Estimated by a model fitted to DFT

crystal  functional  W<sub>sep</sub> [J m⁻²]
P42/mnm RuO2(110) on Pnma PdSi(011)  estimated r2SCAN+rVV10  2.28